# Neural-network predictions for known or invented materials (not calculations)

tetragonal Sr₂In₇Ge (P4̄m2, no. 115) by ML-DFT (r2SCAN) => reflectivity for light of wavelength 650 nm 60.4 %
monoclinic RhAu₄Al (P2/m, no. 10) by ML-DFT (r2SCAN) => reflectivity for light of wavelength 650 nm 64.0 %